At the ML-r2SCAN with HSE06's shift level, amorphous Si$_{0.57}$Ba$_{0.27}$B$_{0.16}$O$_{x}$N$_{y}$ (N/(N+O) = 0.2) (remark: a learned potential made the glass; this method failed a lab check) shows an estimated optical band gap E$_{g}$ from the Tauc plot of 5.31 eV.
At the ML-r²SCAN level, a neutral missing Ca atom in CaV$_{2}$O$_{6}$ (space group Pbcn) (Ca-rich regime) shows a formation enthalpy of 10.86 eV.
At the ML-r²SCAN level, AgScV2Sn4 (space group P2/m) shows a modulus of elasticity in shear of 44.1 GPa.
According to ML-GGA-PBEsol, the (20-21) surface of HfV6Ge6 (space group P6/mmm) has a WF of 4.38 eV.